These calculated values have been blurred a little, so none is exact

compound, symmetry, case, functional, remark, result
4H-SiC, P63mc, vacancy of Si next to interstitial H, approximate HSE06, v_Si–H_i can rearrange into a lower defect; v_Si can rearrange into a lower defect, pairing energy (positive means attraction) for V_Si⁻ + Hᵢ⁻ ⇌ (V_Si–Hᵢ)²⁻ 4.05 eV
C, Fd-3m, "Bi migration by the vacancy mechanism, diamond-cubic, on C's site, paired with a vacancy of C, charge -1", approximate HSE06, "r2SCAN's barrier changed by -0.99 eV from the smaller supercell to the larger, so it may not be converged in the cell's size", migration energy (E_m) for three-dimensional transport 10.33 eV
ordered Hf₀.₅Zr₀.₅O₂, "Pc, #7", "substitutional yttrium impurity at the hafnium site complexed with a substitutional tantalum impurity at the hafnium site, long-range-ordered alloy", approximate HSE06, -, pairing energy (positive means attraction) for E_F = E_v + E_g/2 -0.15 eV
hexagonal gallium mononitride, -, substitutional calcium impurity at the gallium site complexed with a substitutional carbon impurity at the nitrogen site, approximate HSE06, -, pairing energy (positive means attraction) for C_N⁰ + Ca_Ga⁻ ⇌ (C_N–Ca_Ga)⁻ 0.81 eV